Fe₃IrRu₃SiSn (Cm) by ML-DFT (r2SCAN) => ωp 3.3 eV
In₁₂As₂₅Se₆₀S₃ glass (at.%) by ML-r²SCAN+rVV10 (remark: a learned potential made the glass) => tensile modulus 19 GPa
B₂DyRh₃ (P6/mmm), (11-21) facet by an ML model of the study of adsorption in HSE06 (starting from r²SCAN's structures) => hydrogen adsorption energy calculated with the HSE06 hybrid functional -0.9 eV
amorphous Si73Sr16Al11 oxide by ML-DFT (r2SCAN) (remark: a learned potential made the glass) => DC dielectric constant 5.8
K₂O₄Zr (Cmcm) by ML-DFT (r2SCAN) => estimated VBM–CBM gap 3.3 eV
BiInS₆Y₂ (Ibca) by ML-GW (G0W0 from r²SCAN) => estimated VBM–CBM gap 2.5 eV
Ca₂CsRbSb₂ (P4mm) by ML-r²SCAN+rVV10 => electron band mass 0.5 m_0
AgBaInSe₃ (Cm), In_Ba center by ML-r²SCAN+rVV10 with HSE06 band edges (remark: further charges may be stable) => (0/+) CTL above the VBM 0.5 eV
Au₃Al on top of a-ZrO₂ by ML-DFT (r2SCAN) (remark: a learned potential made the glass) => W_sep (unrelaxed) 1.5 J m⁻²
InGaP (In content 56.25%)/GaAs heterojunction, strained to InP (001) by ML-HSE06 + SOC (remark: this method failed a lab check) => CBM of GaAs relative to In₀.₅₆₂₅Ga₀.₄₃₇₅P -0.2 eV
Ba₂LiP₄Re (P2₁/m), Ba_Li center by ML-r²SCAN with HSE06 band edges (remark: further charges may be stable) => (0/+) CTL above the VBM 1.0 eV
Li6Ag2Te3Se (P1), (001) surface, from the bulk band edges by ML-hybrid DFT (HSE06) => ionization potential (IP) 5.0 eV
La4PtSn3 (Pmm2) by ML-DFT (r2SCAN) => estimated VBM–CBM gap 0.0 eV
InGaAs (In content 12.5%)/AlAsSb (Sb content 31.25%) heterojunction, strained to GaAs (001) by ML-HSE06 + SOC (remark: this method failed a lab check) => CBM of AlAs₀.₆₈₇₅Sb₀.₃₁₂₅ relative to In₀.₁₂₅Ga₀.₈₇₅As 0.2 eV
amorphous Ge80Ta12Ti8 oxide by ML-DFT (r2SCAN) (remark: a learned potential made the glass) => estimated band gap including tail states 3.8 eV
SrZnO₂(001)/AlGaN₂(100) [wurtzite (11-20)] heterointerface by ML-r²SCAN+rVV10 with HSE06 band edges => VBM of SrZnO₂ relative to AlGaN₂ -0.7 eV